However they are worded, all statements below give machine-learned estimates of the named method's results, not calculations or measurements. Some random noise has been added.

For the relaxed work of separation (cost per unit area of detaching the film, with the impurity on the more favourable face) for Ta(110)/Fe2P-structured Pd2Si(10-11) with titanium at an areal density of 12.9 nm^-2 between film and substrate (remark: this method has passed no lab check, and failed one on pairs that react), the ML-estimated r²SCAN+rVV10 value is 3.9 J/m².
For the relaxed separation energy per unit area for Au(001) on Ru-terminated caesium chloride-structured RuSi(111) with sulfur at a coverage of 3/4 ML trapped beneath the film (remark: this method has passed no lab check, and failed one on pairs that react), the ML-estimated r²SCAN+rVV10 value is 0.7 J/m².
For a C–Se defect pair (C_i–Se_Ge) in α-Ge, the ML-estimated hybrid DFT (HSE06) complex binding energy for neutral pair from neutral constituents (isolated defects minus complex) is 1.9 eV.
For the Mn interstitial adjacent to substitutional Pt in diamond-cubic germanium, the binding energy (positive if they attract) (between neutral defects) at the ML-estimated hybrid DFT (HSE06) level of theory is 1.9 eV.
